# A fitted model's guesses (not simulated directly)

1. TcBe16Sn8Si7As32 (P-4): ML-r²SCAN shear modulus 51 GPa
2. NiHf$_2$S$_4$ (Cm, #8), 300 K: ML-r²SCAN lattice thermal conductivity κ$_{pure}$ of isotopically pure material 9.2 W m⁻¹ K⁻¹
3. AuCa gate electrode on amorphous ZrO$_2$: ML-r²SCAN (remark: a learned potential made the glass; this method failed a lab check) effective work function 3.57 eV
4. (Bi$_2$O$_3$)$_{0.46}$(ZnO)$_{0.54}$ glass: ML-r²SCAN (remark: a learned potential made the glass) static relative permittivity ε$_r$ 21.7
5. CuAu(101) on YVO4(100) (zircon structure): ML-r²SCAN+rVV10 (remark: this method failed a lab check) work of separation 0.64 J m⁻²
6. MoSi$_2$(110)/ML PdSe$_2$ contact: ML-r²SCAN+rVV10 with HSE06 band edges (remark: this method failed a lab check) Schottky barrier Φ$_n$ 0.82 eV
7. InGa2Sb3 (Cc), Si on Ga's site: ML-DD-RSH-CAM (remark: further charges may be stable) charge-state transition level (+1/0) referenced to the VBM 0.71 eV
8. SbSi$_3$ (P1, #1): ML-r²SCAN E$_{form}$ 0.10 eV atom⁻¹
9. Ti$_3$C$_2$O (P6$_3$/mmc, #194): ML-r²SCAN bulk modulus B 243 GPa
10. CoPdAs (P4/nmm, #129): ML-r²SCAN room-temperature resistivity 20.9 micro-ohm cm
11. EuAg$_4$Sb$_2$ (R$\bar{3}$m, #166): ML-r²SCAN room-temperature resistivity 37.5 micro-ohm cm
12. RuSi(110) on a hexagonal MoTe$_2$(0001) substrate, fit 2: ML-r²SCAN+rVV10 with HSE06 band edges VBM of RuSi relative to MoTe$_2$ 0.45 eV
13. crystalline Ag3Nb on amorphous HfO2 with 7 O/nm² between them: ML-r²SCAN (remark: a learned potential made the glass; this method failed a lab check) effective work function 4.82 eV
14. FePd$_2$Cu (I4/mmm, #139): ML-r²SCAN predicted E$_g$ 0.00 eV
15. SiO$_2$(111) (α-cristobalite structure) covered by Cd(0001): ML-r²SCAN+rVV10 with HSE06 band edges Schottky barrier Φ$_n$ 4.55 eV
16. YB$_2$(10$\bar{1}$1) (aluminium diboride type) covered by Na(110): ML-r²SCAN+rVV10 (remark: this method failed a lab check) work of separation 0.98 J m⁻²